Estimates for ideal, clean interfaces

{"formula": "4H SiC(10-10)/Ca2V2O7(001) (P-1)", "xc": "ML-predicted r2SCAN+rVV10", "work of separation [J/m²]": 2.22}
{"formula": "C2 Ni5Ge3(100) on Fm-3m HoAs(100)", "xc": "ML-predicted r2SCAN+rVV10", "work of separation [J/m²]": 2}